## Bi2TaO5 in P-1, no. 2
ML-r2SCAN+rVV10 results
estimated band gap: 0.00 eV

## Th2Nb3Si in P6_3/mmc, no. 194
ML-PBEsol results
electrical resistivity at 300 K: 64 μΩ-cm

## SrPb(OH)2Br2(110) surface in Cm, no. 8
ML-r²SCAN results
IP: 6.39 eV

## SrZr4(AsO4)6 in R-3, Sc on Zr's site
ML-DD-RSH-CAM results
remark: further charges may be stable
(+1/0) donor level above the valence band: 2.01 eV

## RuAl (110) bonded to bixbyite-type In2O3 (110)
ML-r2SCAN+rVV10 results
remark: this method failed a lab check
work of separation: 2.05 J m⁻²

## NaFe4Ag4(01-15) surface in R-3m, no. 166
ML-r²SCAN results
vacuum work function: 3.79 eV

## V2OF4 in C2/c, no. 15
ML-HSE06 results
estimated band gap: 2.81 eV

## Sc2SiO4(CO3) in P-1, no. 2
ML-r²SCAN results
effective mass of holes: 5.5 m0

## LuAlO3 in Imma
ML-r²SCAN results
static dielectric constant: 27.9

## Sr4ZnInGa6Au14 in R-3m, no. 166
ML-r²SCAN results
estimated band gap: 0.00 eV

## crystalline Sc3TaN4/a-HfO2, with 2 O/nm² at the interface
ML-r²SCAN results
remark: a learned potential made the glass; this method failed a lab check
effective work function (EWF): 4.10 eV

## InFeMoO6 in Pbcn
ML-r2SCANh results
estimated band gap: 2.68 eV

## Eu2Ir2Sn in P4/mbm, (100) surface
ML-r²SCAN results
vacuum work function: 3.04 eV

## monolayer BiOI on As(0001)
ML-r2SCAN+rVV10 with HSE06 band edges results
remark: this method failed a lab check
electron barrier height: -0.18 eV

## ZnGa2SiAs4 in I-42m, no. 121, iron on the gallium site (Fe_Ga)
ML-HSE06 results
remark: further charges may be stable
(0/-1) acceptor level above the valence band: 0.47 eV

## GaSb–In0.0625Ga0.9375As0.25Sb0.75 heterointerface, strained to GaSb (001)
ML-HSE06 + SOC results
remark: this method failed a lab check
valence band offset ΔE_v (positive if lower in In0.0625Ga0.9375As0.25Sb0.75): 0.04 eV